ML-DFT-HSE06 gives a Zn substitutional on Na in orthorhombic AuNa2Sb in Cmcm (remark: further charges may be stable) a (+/0) thermodynamic transition level above the valence band edge of 0.67 eV.